ML estimates for known or invented materials (not first-principles results):

crystal, symmetry, case, method, remark, result
Au3Cu on 3C-SiC(001), -, -, ML-r²SCAN with HSE06 band edges, this method failed a lab check, n-SBH 0.41 eV
tetraphosphorus decaoxide (P4O10), "R3c, rhombohedral", -, ML-r2SCAN, -, static dielectric constant ε0 4.64
"Zn0.375Cd0.625Se/In0.5Al0.5As0.375P0.625 heterostructure, strained to In0.125Ga0.875As (001)", -, -, ML-HSE06 + SOC, this method failed a lab check, VBM of the first layer relative to the second layer -0.25 eV
"β-AlGaO3/β-Al1.5In0.25Ga0.25O3 heterostructure, strained to β-Al1.25In0.25Ga0.5O3 (010)", -, -, an ML model of a dielectric-dependent hybrid + SOC, this method failed a lab check, CBM of the second layer relative to the first layer -0.16 eV
SrPtSnGe2, "I4mm, tetragonal", (100) surface, ML-r2SCAN, -, E_vac − EF 3.88 eV
Au3Cu/ZnO(000-1) Schottky contact, -, -, ML-r²SCAN with HSE06 band edges, this method failed a lab check, n-SBH 0.94 eV
C10H10N4O2, "C2/c, monoclinic", -, ML-HSE06, -, predicted electronic band gap 3.84 eV
Ta3V3Mo, C2/m, (31-2) surface, ML-PBEsol, -, E_vac − EF 4.78 eV
La5Cu3, "P4/mmm, tetragonal", -, ML-r2SCAN, -, shear modulus of elasticity 19.4 GPa
hafnium indium carbide (Hf2InC), "R-3m, rhombohedral", (0001) surface, ML-RPBE, -, Ead of O using RPBE -3.17 eV
Sr2Gd4Bi3O2, I4/mmm, -, ML-r²SCAN+rVV10, -, shear modulus of elasticity 34.6 GPa
ScZn3CdInS6, "Cmcm, orthorhombic", "Zn antisite on the Sc site, in the growth that favours it most", ML-r²SCAN with HSE06 band edges, further charges may be stable, formation energy with the Fermi level at midgap 0.27 eV
Sc2MgGe5, "I4/mmm, tetragonal", -, "ML-r²SCAN, from the Fermi surface", -, average Drude plasma frequency 6.25 eV
interface between Zn3Al and amorphous ZrO2, -, -, ML-r2SCAN, a learned potential made the glass, work of adhesion Wad for rigid separation 1.37 J/m2
Pa3Mn2Co3Ag5O16, "P1, triclinic", (01-1) surface, ML-r2SCAN, -, IP 4.81 eV
Mg4IrAg3, "P4/mmm, tetragonal", -, ML-r2SCAN, -, bulk modulus B0 84 GPa